Machine-learning estimates, not calculations

Task: estimate the surrogate HSE06 result for the first-neighbour pair formed by one O atom in an interstitial position and the Br-on-O substitution in theta-Al2O3 (remark: shallow levels aren't counted).
Answer: position of the +2/+1 level above the VBM 0.51 eV

Task: estimate the estimated HSE06 result for the Li_Al-Te_N complex in wurtzite AlN.
Answer: defect-pair binding energy for Li_Al(0) + Te_N(+2) → Li_Al–Te_N(+2) 4.21 eV

Task: estimate the surrogate HSE06 result for a Be atom occupying a B site paired with substitutional Ti on the B sublattice in c-BN.
Answer: pair binding energy at total charge -1 0.12 eV

Q: What does ML-estimated HSE06 give for the C_Ga-Cl_i complex in wurtzite GaN (P63mc) (remark: shallow levels aren't counted)?
A: The transition level for +1/0 relative to the VBM is 2.18 eV.

Q: What does ML-estimated HSE06 give for Ti at a site normally held by W and Mo at a site normally held by W on neighbouring sites in bulk 2H-WSe2?
A: The binding energy, neutral complex from neutral partners is -0.09 eV.

Q: What does surrogate HSE06 give for the nearest-neighbour configuration of Cl substituting for O and Li at a site normally held by Ga in beta-Ga2O3 (C2/m)?
A: The binding energy (positive if they attract) (Cl_O(+1) + Li_Ga(-2) → Cl_O–Li_Ga(-1)) is 1.67 eV.

Task: estimate the ML-estimated HSE06 result for Al substituting for Si paired with a Ga atom occupying a Si site in Si-I (remark: shallow levels aren't counted).
Answer: energy of the -1/-2 transition above the valence band top 0.85 eV

Q: What does estimated HSE06 give for silicon at a carbon site next to an extra, interstitial manganese atom in diamond?
A: The defect-pair binding energy for Si_C(0) + Mn_i(+1) → Si_C–Mn_i(+1) is 0.47 eV.